At the ML-r²SCAN level, the (101̄1) Ti₂AuMo₂ surface (R3̄m, rhombohedral) shows a vacuum work function of 3.8 eV.

At the ML-r²SCAN level, TiSO₄ (P1, triclinic) shows an incompressibility of 40 GPa.

At the ML-r2SCAN+U level, Na₃Co₃O₈ (P3̄, trigonal) shows an E_f of -1.2 eV per atom.

According to ML-r²SCAN, Ba2Hf7O16 (R-3) has an isotope-pure κph at room temperature, averaged over directions (BTE, r2SCAN) of 5 W/mK.

According to ML-r²SCAN, Na₈SnO₆ (P6₃cm, hexagonal) has a hole effective mass of 18 m_0.

At the ML-r²SCAN level, TiV₃B₄ (Pmm2, orthorhombic) shows a room-temperature resistivity of 15 uOhm cm.

According to ML-r2SCAN+rVV10, a Nb(110)/Sr-terminated SrSnO₃(010) stack (remark: this method failed a lab check) has an interface separation energy of 1.3 J m-2.

At the ML-r2SCAN with hybrid band edges level, amorphous Mg0.9Hf0.1O1.1 on Ge (remark: a learned potential made the glass; this method failed a lab check) shows an electron tunneling barrier of 2.4 eV.

According to ML-r²SCAN, a V/GaN(0001̄) Schottky contact has an interfacial energy of -0.6 J m-2.

At the ML-r²SCAN level, Ba₇GdAlZrTi₆O₂₄ (R3m, rhombohedral) shows an incompressibility of 137 GPa.

At the ML-r2SCAN+rVV10 level, amorphous Hf30As10Te52S8 (remark: a learned potential made the glass) shows an elastic modulus (E) of 34 GPa.

At the ML-r²SCAN level, Li₈UTe₆ (R3̄, rhombohedral) shows an electron effective mass of 12 m_0.